Read every value below as a machine-learned estimate of what the stated method would give, not as a calculation or measurement. Some random noise has been added.

Estimated r2SCAN puts the work of separation after relaxation for the Ag(111)/K2NiF4-type Sr2TiO4(001) interface after the addition of 1.3e15 S atoms per square centimetre (remark: not checked against measurements) at 0.70 J/m².
With estimated r2SCAN+rVV10, the relaxed separation work (lower of the values for leaving the impurity on the film or on the substrate) for CeO2(111) (fluorite structure) coated with In(101), with an amount of F equivalent to 0.44 ML at the boundary (remark: this method failed a lab check: a work of adhesion's change between two substrates) is 1.3 J/m².
For the interface between Pd(111) and Mo2C(101) (ζ-Fe2N structure) containing 4.7 atoms/nm² of Cr (remark: not checked against measurements), estimated r2SCAN gives the relaxed work of adhesion as 3.7 J/m².
Within the estimated r2SCAN+rVV10 approximation, the work of separation (relaxed, with the impurity staying on whichever surface gives the lower energy) for Ga2O3(100) (β-gallia structure) covered first with Si at 7.6 atoms per nm² and then with Cu(111) (remark: this method failed a lab check: a work of adhesion's change between two substrates) takes the value 0.8 J/m2.
